## SrPdAl₃ (space group I4mm, tetragonal)
ML-r2SCAN results
ρ(300 K): 14.1 μΩ cm

## Si₂N₂O(100)/LaInO₃(001) interface
ML-r2SCAN+rVV10 results
remark: this method failed a lab check
work of separation: 3.49 J/m2

## Ga(010) deposited on sinoite-structured Si₂N₂O(010)
ML-r2SCAN+rVV10 with HSE06 band edges results
E_c − E_F at the interface: 4.04 eV

## Ir₂YGe (space group Fm3̄m, cubic)
ML-PBEsol results
ρ(300 K): 58 μΩ cm

## Pnma Sr2Ge(001) on P-3m1 La2O3(0001)
ML-r2SCAN+rVV10 results
remark: this method failed a lab check
work of separation: 0.76 J/m2

## amorphous Ge₂₃Sb₃₆Si₂₀Te₂₁
ML-r2SCAN+rVV10 results
remark: a learned potential made the glass
density (d): 5.25 g/cc

## amorphous Si₀.₅₅Zr₀.₄₅O₂
ML-r2SCAN results
remark: a learned potential made the glass
static dielectric constant: 9.5

## In0.875Al0.125As/In0.125Ga0.875As0.3125Sb0.6875 on InAs(001)
ML-HSE06 + SOC results
remark: this method failed a lab check
barrier height for electrons going from In₀.₈₇₅Al₀.₁₂₅As to In₀.₁₂₅Ga₀.₈₇₅As₀.₃₁₂₅Sb₀.₆₈₇₅: 0.36 eV